Values estimated by a neural network for possibly hypothetical materials

[ML-r²SCAN] tetragonal Sr5SnGe2 (space group No. 140): mean imaginary dielectric constant ε₂ due to interband transitions at wavelengths of 800 to 2500 nm = 6.7